Estimates, from a fitted model

For each compound: ML-estimated Young's modulus [gigapascals]; ML-estimated melting point [K]; ML-estimated thermal conductivity [W/(m K)]
Mn2BiCu3O7: 113, 1300, 1.85
Hf6Ni0.8Co0.2Sb2 (P-62m): 184, 2200, 11.3
Pt0.33Rh0.67: 322, 2100, 116
ScAgZnAs2: 97, 1300, 1.88
Dy2CoGe2: 148, 1800, 2.15
Hf3InPC: 227, 2400, 16.6
ScNbIn: 127, 1800, 18.0
SiCs5: 4.78, 470, 0.56
PrNbV: 59, 1400, 7.6
orthorhombic Cu2Ga0.04Ge0.96Se3 (Imm2): 56, 980, 1.72
Ru2BS: 225, 1600, 18.4
cubic Cr2.1V0.9Ga (Pm-3n): 198, 1600, 10.5
Ti0.9Sn0.1O2: 258, 1900, 4.88
Nb2B0.55AsC0.45: 302, 2400, 25.5
TiMo: 131, 2200, 36.6
MgZr2Se5: 69, 1600, 1.74
Cs2Ru2O5: 53, 1300, 1.96
Sc2WO6: 234, 2300, 8.2
Fe3.27Ge0.73N0.86: 182, 1300, 6.7
Nb0.71Co2.29: 252, 1600, 31.6
BeMnSi2: 265, 1400, 18.8
cubic MnCu2Si (Fm-3m): 123, 1200, 27.4
Fe0.31Co0.69: 197, 1700, 113
LiCa2InSi2: 90, 1300, 2.17
cubic Ni7Sn (Fm-3m): 199, 1500, 51
Li4Ti6C7N3: 288, 2000, 20.6
Sm2Ge2O7: 154, 1800, 2.56
Gd9Ta3BeAl2O25: 191, 2200, 1.83
W2.63Mn0.37: 369, 2900, 38.7
rhombohedral MgRh12O6 (R-3m): 174, 1500, 11.5
HfTi4NO4: 272, 2400, 8.1
Ti0.95Nb0.05C: 462, 3300, 38.7